Calculated results with some random noise added

Calculations on the Ca_Hf-Ta_Hf pair in m-HfO2 with approximate HSE06 yield a binding energy of the pair in charge state -2 of 0.36 eV.